Formula, Space group, System, Functional, Site-exchange energy for two neighboring atoms [eV]
I2NAs, I-42d, "As and N on each other's sites, charge: 0", ML-r2SCAN+rVV10, 2.53
LaRhSn3, I4mm, "Sn–Rh antisite pair, charge: 0", ML-r2SCAN, 1.81
La2MnZrS6, P2_1/c, "Mn–Zr antisite pair, charge: 0", ML-r2SCAN, 0.60
K2Pb2Te3, Pnma, "K–Pb antisite pair, charge: 0", ML-r2SCAN+rVV10, 0.39
Zn2RhO2N, Cmc2_1, "Rh–Zn antisite pair, charge: 0", ML-r2SCAN, 1.59
SeGaB, Cmcm, "Ga–Se antisite pair, charge: 0", ML-r2SCAN, 2.57
Ba8ZrTi7O24, I4mm, "Zr–Ti antisite pair, charge: 0", ML-r2SCAN, -0.06
Cr3Si-type Ta3Pt, -, "Pt–Ta antisite pair, charge: 0", ML-r2SCAN, 0.92
ordered Mg0.5Hg0.5Te, P3m1, "Hg–Mg antisite pair, charge: 0", ML-r2SCAN, -0.05
BiAlTeO6, P312, "Al–Te antisite pair, charge: 0", ML-r2SCAN, 1.94
Sr3CuPd3Rh6, Fd-3m, "Rh–Sr antisite pair, charge: 0", ML-r2SCAN, 2.50
HgZrF6, R-3, "Hg–Zr antisite pair, charge: 0", ML-r2SCAN+U, 1.78
NdPt2Al3, P6/mmm, "Al–Pt antisite pair, charge: 0", ML-r2SCAN, 1.22
NdSbSi3O9, P-6c2, "Si–Sb antisite pair, charge: 0", ML-r2SCAN, 3.80
SrAlO3, P2_1/c, "Al–Sr antisite pair, charge: 0", ML-r2SCAN, 4.60
V4CAs2, Pbam, "C–As antisite pair, charge: 0", ML-r2SCAN, 3.13
V4Ti2S, Fd-3m, "Ti–V antisite pair, charge: 0", ML-r2SCAN, 0.35
Zr5SiP3, P63/mcm, "Si and P on each other's sites, charge: 0", ML-r2SCAN, 0.76
lithium iron nitride (Li3FeN2), Ibam, "Fe–Li antisite pair, charge: 0", ML-r2SCAN, 1.36
LaZnSbO, P4/nmm, "Sb–Zn antisite pair, charge: 0", ML-r2SCAN, 3.48
Dy2Ge2Pb, P4/mbm, "Pb–Ge antisite pair, charge: 0", ML-r2SCAN, 0.99
FeHf5Te3, Pnma, "Fe–Hf antisite pair, charge: 0", ML-r2SCAN, 2.36
CoGa, Pm-3m, "Ga and Co on each other's sites, charge: 0", ML-r2SCAN, 2.35
Zr5CuSn3, P6_3/mcm, "Cu–Sn antisite pair, charge: 0", ML-r2SCAN, 1.40